# Properties predicted by machine learning for materials that may not exist

1. Fe3 Ru1 Si16 in P2/m: ML-r2SCAN meta-GGA lead of parallel spins over the best other order -2 meV per magnetic atom
2. Cu1 Ni3 O8 Ti2 in C2/m: ML-r2SCAN shifted to the HSE06 gap predicted onset above band gap 0.20 eV
3. MgCe2Se4 in I-42d: ML-r2SCAN+rVV10 distance to the next valence band of its spin 0.00 eV
4. Bi4 O1 Sb4 Se1 in I-42d: ML-r2SCAN meta-GGA interband ε2 (3 eV) 18
5. Er1 Ge1 S1 in P21/c, point defect V_Er, at the defect's most favorable μ limit: ML-r2SCAN with HSE06 band edges (remark: further charges may be stable) formation energy with Fermi level at valence band top (charge 0) 2.7 eV
6. Ni1 P1 Y1 in P-6m2: ML-r2SCAN meta-GGA reflectance (650 nm) 49 %
7. Ba2 O4 Zr1 in I4/mmm: ML-r2SCAN meta-GGA Debye temperature 409 K
8. Ce1 F5 Li1 in P21/c: ML-r2SCAN meta-GGA distance to the next valence band 0.00 eV
9. Fe6 Ge10 Ti5 Y1 in P-4m2: ML-r2SCAN meta-GGA elastic constant (C12) 76 GPa
10. O8 S2 Sb1 Tl1 in R32: ML-r2SCAN meta-GGA hole mass (along c) 8 m_e
11. K2ZnS2 in Ibam: ML-r2SCAN+rVV10 shifted to the HSE06 gap refractive index at 589 nm (along c) 2.0
12. As1 Ca2 Se1 Zr2 in Cmcm: ML-r2SCAN meta-GGA interband ε2 (3 eV) 8
13. La4 Ni2 Ru1 in C2/m: ML-r2SCAN meta-GGA volume 26 Å³ per atom
14. Ag2NbO2F3 in Pnma: ML-r2SCAN meta-GGA r2SCAN gap without the coupling 2.4 eV
15. Aea2 Si2CN4(100)/P-4m2 Si3Ge(112) [diamond structure (110)] interface: ML-r2SCAN+rVV10 with HSE06 band edges conduction offset (film less substrate) 2.7 eV
16. C2 Ca1 Ga2 Mn3 in P3m1: ML-r2SCAN meta-GGA states at the Fermi level 0.34 per eV per atom
17. Mn1 Rh1 Sc1 Si2 in I-4m2: ML-r2SCAN meta-GGA transverse sound speed 3.6 km/s
18. H1 O3 Rb1 Se1 in P-1: ML-r2SCAN shifted to the HSE06 gap Abbe number 42
19. GaAsSb (75% Sb)/InAlP (75% In) heterojunction on a (110) AlAs0.5Sb0.5 substrate: ML-HSE06 + SOC predicted second layer's gap 1.6 eV
20. Ba2 In1 S5 Ti1 in Cmc21: ML-r2SCAN shifted to the HSE06 gap refractive index at long wavelengths 2.3
21. Al3 Ce8 S1 Te4 in R-3m: ML-r2SCAN+rVV10 states at Fermi level 0.8 per eV per atom
22. Ca2 Ge1 O10 Si2 Ti1 in P-1, point defect Nb_Ti: ML-HSE06 hybrid DFT (remark: further charges may be stable) transition level below conduction band (0/-1) 0.2 eV
23. Ag4 Te4 Zr1 in I-42m: ML-r2SCAN + SOC valence spin splitting coefficient α 0.414 eV Å
24. ordered Y2Al0.25Ga1.75Ge in R-3m: ML-r2SCAN meta-GGA reflectance (633 nm) 54 %